Rough figures, taken from calculations and perturbed at random

{"formula": "α-Al2O3", "case": "complex of Ga substituting for Al and an O interstitial", "xc": "approximate HSE06", "binding energy (positive if they attract) (Fermi level at mid-gap) [eV]": -0.3}
{"formula": "monoclinic HfO2", "case": "1NN complex of N at a site normally held by O with Ba substituting for Hf", "xc": "approximate HSE06", "remark": "the host may rearrange around Ba_Hf(0)", "complex binding energy for total charge +2 [eV]": 3.16}
{"formula": "wurtzite GaN", "case": "first-neighbour pair formed by the C_N substitutional defect and the In_Ga substitutional defect", "xc": "approximate HSE06", "binding energy (positive if they attract) (Fermi level at mid-gap) [eV]": 0.1}